Surrogate-model predictions

crystal, space group, case, theory, result
cubic BN, -, Ti–vacancy complex (TiB–VB), surrogate HSE06, "E_b (neutral pair from neutral constituents, positive means attraction) 4.07 eV"
hexagonal La2O3, P-3m1, Mn–Li complex (Mn_La–Li_i), ML-HSE06, "E_b (neutral pair from neutral constituents, positive means attraction) 3.15 eV"
CuAu-I ordered In0.5Ga0.5As, P-4m2, "Mg–Si complex (MgGa–SiGa), chemically ordered alloy", ML-predicted HSE06, "E_b (n-type limit, E_F = E_c, positive means attraction) 0.29 eV"
monoclinic HfO2, P21/c, As–Sc complex (AsHf–ScHf), surrogate HSE06, "E_b ((As_Hf-Sc_Hf)^• formed from As_Hf^• + Sc_Hf^×, positive means attraction) 0.31 eV"
bixbyite In2O3, Ia-3, Si–Li complex (Si_In–Li_i), estimated HSE06, "E_b (neutral pair from neutral constituents, positive means attraction) 0.1 eV"
β-Si3N4, -, Li–Te complex (LiSi–TeN), ML-estimated HSE06, "E_b ((Li_Si-Te_N)′′ formed from Li_Si′′′ + Te_N^•, positive means attraction) 3.1 eV"
diamond cubic Si, Fd-3m, interstitial Be next to interstitial Mn, estimated HSE06, "E_b (n-type limit, E_F = E_c, positive means attraction) 0.99 eV"
4H-SiC, P63mc, Sb–F complex (Sb_C–F_i), ML-predicted HSE06, "E_b (neutral pair from neutral constituents, positive means attraction) 4.02 eV"
cubic diamond (C), -, Pd–vacancy pair (PdC–VC), ML-estimated HSE06, "E_b ((Pd_C-V_C)^• formed from Pd_C^• + V_C^×, positive means attraction) 8.77 eV"
ceria (CeO2), -, P–Si complex (PCe–SiCe), ML-estimated HSE06, "E_b ((P_Ce-Si_Ce)^• formed from P_Ce^• + Si_Ce^×, positive means attraction) 0.69 eV"
β-Ga2O3, C2/m, Al on Ga's site next to interstitial F, ML-estimated HSE06, "E_b ((Al_Ga-F_i)′ formed from Al_Ga^× + F_i′, positive means attraction) 0.14 eV"
2H-WSe2, P63/mmc, Mg–Sr complex (MgW–SrW), ML-HSE06, "E_b (neutral pair from neutral constituents, positive means attraction) 1.98 eV"
ZB GaAs, -, Si–F complex (Si_As–F_i), ML-predicted HSE06, "E_b (E_F = E_v + E_g/2, positive means attraction) 0.01 eV"
2H-WS2, -, F–C complex (F_S–C_i), ML-estimated HSE06, "E_b ((F_S-C_i)^× formed from F_S^× + C_i^×, positive means attraction) 1.72 eV"
fluorite CaF2, -, C–Y complex (CCa–YCa), estimated HSE06, "E_b ((C_Ca-Y_Ca)^••• formed from C_Ca^•• + Y_Ca^•, positive means attraction) -0.11 eV"
wurtzite ZnO, P63mc, Hf on Zn's site next to Re on Zn's site, estimated HSE06, "E_b (n-type limit, E_F = E_c, positive means attraction) -0.34 eV"